ML estimates for possibly hypothetical materials (not simulated directly).

Formula; Symmetry; Functional; Resistivity times mean free path [×10⁻¹⁶ Ω m²]
Sr35LaAlAg30; P4122; ML-r2SCAN; 28.1
Mn1 Pt9 Y2; P4/mmm, no. 123; ML-r2SCAN; 11.8
Mg6 Pd3 Sr2; P-62m, no. 189; ML-r2SCAN; 16.5
Mg3Ni4Cu; Pmmm; ML-r2SCAN; 13.2